Machine-learning estimates, not calculations

At the estimated r²SCAN+rVV10 level, P63/mcm Hf5Si3(10-10) on Pm-3m NdCd(100) shows a work of separation of 2.89 J/m².
At the estimated r²SCAN+rVV10 level, CaTi2O4 (001) [Cmcm] grown on BaSe (100) [Fm-3m] (remark: this method failed a lab check: work of separation) shows a work of separation of 1.17 J/m².
According to estimated r²SCAN+rVV10, Nb2Se (001) [C2/m] grown on GeS (100) [Pnma] (remark: this method failed a lab check: work of separation) has a work of separation of 0.59 J/m².
At the estimated r²SCAN+rVV10 level, Fm-3m TiN(100) on P-3m1 Ge2Sb2Te5(0001) (remark: this method failed a lab check: work of separation) shows a work of separation of 0.61 J/m².
At the estimated r²SCAN+rVV10 level, P-3m1 Ta2C(01-11) on P4/mmm MnPt(101) shows a work of separation of 3.69 J/m².
According to estimated r²SCAN+rVV10, YSi2 (11-20) [P6/mmm] grown on ScAs (100) [Fm-3m] has a work of separation of 0.9 J/m².
At the estimated r²SCAN+rVV10 level, Pnma PtSi(101) on I41md TaP(001) shows a work of separation of 4.27 J/m².
At the estimated r²SCAN+rVV10 level, Ir (100) [Fm-3m] grown on AlAs (110) [F-43m] (remark: this method failed a lab check: work of separation) shows a work of separation of 4 J/m².
At the estimated r²SCAN+rVV10 level, PtSi (100) [Pnma] grown on Ni3Se2 (01-12) [R32] shows a work of separation of 2.02 J/m².
According to estimated r²SCAN+rVV10, a film of Zr (0001) on quartz-structured GeO2 (0001) (remark: this method failed a lab check: a work of adhesion's change between two substrates) has a work of separation of 2.14 J/m².
According to estimated r²SCAN+rVV10, Pnnm RuSb2(010) on F-43m GaSb(100) has a work of separation of 1.19 J/m².
According to estimated r²SCAN+rVV10, Ni2B (110) [I4/mcm] grown on PtCoO2 (01-12) [R-3m] has a work of separation of 2.75 J/m².
According to estimated r²SCAN+rVV10, LuPd (110) [Pm-3m] grown on YB2 (10-11) [P6/mmm] has a work of separation of 2.8 J/m².
According to estimated r²SCAN+rVV10, Pm-3m TaIr3(111) on Pm-3m LaCd(110) has a work of separation of 3.4 J/m².
At the estimated r²SCAN+rVV10 level, Pt (111) [Fm-3m] grown on CsO (010) [Immm] (remark: this method failed a lab check: work of separation) shows a work of separation of 0.93 J/m².
According to estimated r²SCAN+rVV10, R-3m B13C2(0001) on P63/mmc WSe2(0001) (remark: this method failed a lab check: work of separation) has a work of separation of 0.65 J/m².